Compound	Space group	System	Theory	Remark	Result
V3Ir2Si3	Cmcm	-	ML-r2SCAN meta-GGA	-	longitudinal sound speed 6.12 km/s
LaYZnGa2	I-4m2	-	ML-r2SCAN meta-GGA	-	reflectance (450 nm) 49.6 %
Sc9Ga9Fe16Si2	C2/m	-	ML-r2SCAN meta-GGA	-	bulk over shear modulus 1.79
ZnRu2	I4/mmm	-	ML-r2SCAN+rVV10	-	magnetic moment 0.000 μB per atom
Ce4IrAu	Pm	-	ML-r2SCAN meta-GGA	-	magnetisation 0.189 T
AuPS4	P-1	sulfur-site bromine (Br_S), in the growth that favours it most	ML-r2SCAN+rVV10 with HSE06 band edges	further charges may be stable	formation energy with Fermi level at valence band top (charge 0) 1.46 eV
Ag2Y2ThS6	C2/m	-	ML-r2SCAN meta-GGA	-	elastic constant (C66) 25.3 GPa
Mo(SH)2	P2_12_12_1	-	ML-r2SCAN meta-GGA	-	hole Frohlich coupling 0.32
TiMoRe2	I4/mmm	-	ML-r2SCAN meta-GGA	-	wavelength (dip in reflectance) 461 nm
Gd3Mg4In6Co3Ni12	R3m	-	ML-r2SCAN meta-GGA	-	interband ε2 (1 eV) 34.8
ZnCo2As	Fm-3m	-	ML-r2SCAN meta-GGA	-	states at Fermi level 0.318 per eV per atom
ordered Mg0.25Hg0.75As4	P1	-	ML-r2SCAN meta-GGA	-	predicted gap slope with log volume -0.59 eV
K2BPaO6	Fm-3m	-	ML-r2SCAN shifted to the HSE06 gap	-	Abbe number 21.3
Rb2Sc2Bi2C	I4/mmm	-	ML-r2SCAN+rVV10	-	reflectance (dip in reflectance) 29.5 %
hexagonal MoN(10-10) on top of cubic LiTl(110)	-	-	ML-r2SCAN+rVV10	-	shortest distance across 1.99 Å
Y5Sn2Si2	Cmce	-	ML-r2SCAN meta-GGA	-	interband ε2 (0.5 eV) 36.9